# Approximate values from a learned model for possibly hypothetical materials

Within an ML model of the study of a defect (r²SCAN+rVV10, against HSE06's band edges), an Au_{Al} center in Al2BiP [No. 122] (remark: further charges may be stable) is found to have a ΔEf of the defect at midgap under optimal growth conditions for its formation of 2.65 eV.
Ta on In's site in InS [Pnnm] was studied in an ML model of the study of a defect (r²SCAN, against HSE06's band edges) (remark: further charges may be stable), where its ΔEf of the defect at midgap under optimal growth conditions for its formation equals 2.44 eV.
Within an ML model of the study of a defect (r²SCAN, against HSE06's band edges, with one trapped carrier's self-interaction removed), interstitial Li in In4TiO8 [C2/m] (remark: further charges may be stable) is found to have a ΔEf of the defect at midgap under optimal growth conditions for its formation of -0.94 eV.
Within ML-r²SCAN with HSE06 band edges, a W_{Tm} center in Tm2W3O12 [No. 60] (at the chemical potential limit most favorable to the defect) (remark: further charges may be stable) is found to have a formation energy (EF = Eg/2) of 1.67 eV.
A Fe_{Te} center in ordered CdTe0.25Se0.75 [No. 25] was studied in an ML model of the study of a defect (r²SCAN+rVV10, against HSE06's band edges, with one trapped carrier's self-interaction removed) (remark: further charges may be stable), where its ΔEf of the defect at midgap under optimal growth conditions for its formation equals 1.90 eV.
A F_{O} center in SrV2O6 [No. 12] (at the chemical potential limit most favorable to the defect) was studied in ML-r²SCAN with HSE06 band edges (remark: further charges may be stable), where its formation energy (EF = Eg/2) equals -0.03 eV.
A Mn_{S} center in MnS [No. 225] (at the chemical potential limit most favorable to the defect) was studied in ML-r²SCAN with HSE06 band edges (remark: further charges may be stable), where its formation energy (EF = Eg/2) equals 2.96 eV.
An Al_{N} center in C10H15NO [No. 4] (at the chemical potential limit most favorable to the defect) was studied in ML-r²SCAN with HSE06 band edges (remark: further charges may be stable), where its formation energy (EF = Eg/2) equals 4.78 eV.
Within ML-r²SCAN+rVV10 with HSE06 band edges, an erbium dopant on an indium site in In2Te3 [I41md] (in the growth regime where the defect forms most readily) (remark: further charges may be stable) is found to have a formation energy (EF = Eg/2) of 1.23 eV.
Within ML-r²SCAN with HSE06 band edges, Pd on Ag's site in Ag3PSe4 [Pmn21] (in the growth that favours it most) (remark: further charges may be stable) is found to have a formation energy (EF = Eg/2) of 0.97 eV.
An Y_{Bi} center in PbBiO2Br [No. 107] (at the chemical potential limit most favorable to the defect) was studied in ML-r²SCAN with HSE06 band edges (remark: further charges may be stable), where its formation energy (EF = Eg/2) equals 0.45 eV.
Within ML-r²SCAN with HSE06 band edges, a Tm_{Li} center in LiTaO3 [No. 161] (at the chemical potential limit most favorable to the defect) (remark: further charges may be stable) is found to have a formation energy (EF = Eg/2) of -2.20 eV.
Mg on Sc's site in ScOCl [Pmmn] (in the growth that favours it most) was studied in ML-r²SCAN+rVV10 with HSE06 band edges (remark: further charges may be stable), where its formation energy (EF = Eg/2) equals 0.33 eV.
Within ML-r²SCAN with HSE06 band edges, a Sr_{Zr} center in Sr2ZrO4 [No. 139] (at the chemical potential limit most favorable to the defect) (remark: further charges may be stable) is found to have a formation energy (EF = Eg/2) of 1.67 eV.
Within ML-r²SCAN with HSE06 band edges, a V_{K} center in K4Nb2O7 [No. 12] (at the chemical potential limit most favorable to the defect) (remark: further charges may be stable) is found to have a formation energy (EF = Eg/2) of 0.33 eV.
Within ML-r²SCAN with HSE06 band edges, a Cl_{Ga} center in ordered In0.5Ga0.5F2 [No. 9] (at the chemical potential limit most favorable to the defect) (remark: further charges may be stable) is found to have a formation energy (EF = Eg/2) of 2.37 eV.
An Al_{Cd} center in CdV2O6 [No. 12] (at the chemical potential limit most favorable to the defect) was studied in ML-r²SCAN with HSE06 band edges (remark: further charges may be stable), where its formation energy (EF = Eg/2) equals 0.03 eV.
A Nb_{U} center in Li4UO5 [No. 87] (at the chemical potential limit most favorable to the defect) was studied in ML-r²SCAN with HSE06 band edges (remark: further charges may be stable), where its formation energy (EF = Eg/2) equals 1.31 eV.
A Nb_{Ti} center in pyrochlore Tm2Ti2O7 (at the chemical potential limit most favorable to the defect) was studied in ML-r²SCAN with HSE06 band edges (remark: further charges may be stable), where its formation energy (EF = Eg/2) equals -0.15 eV.
Within ML-r²SCAN+rVV10 with HSE06 band edges, a Si_{W} center in CaWS3 [No. 12] (at the chemical potential limit most favorable to the defect) (remark: further charges may be stable) is found to have a formation energy (EF = Eg/2) of 1.42 eV.
Within ML-r²SCAN with HSE06 band edges, a V_{Si} center in HfSiO4 [No. 115] (at the chemical potential limit most favorable to the defect) (remark: further charges may be stable) is found to have a formation energy (EF = Eg/2) of 2.96 eV.
Within an ML model of the study of a defect (r²SCAN, against HSE06's band edges), a H_{i} center in ordered In0.75Al0.25P [No. 215] (remark: further charges may be stable) is found to have a ΔEf of the defect at midgap under optimal growth conditions for its formation of 1.81 eV.
Within ML-r²SCAN with HSE06 band edges, a S_{F} center in BaF2 [No. 62] (at the chemical potential limit most favorable to the defect) (remark: further charges may be stable) is found to have a formation energy (EF = Eg/2) of 2.10 eV.
A Pm_{Zn} center in ZnGa2S4 [No. 82] (at the chemical potential limit most favorable to the defect) was studied in ML-r²SCAN with HSE06 band edges (remark: further charges may be stable), where its formation energy (EF = Eg/2) equals 1.55 eV.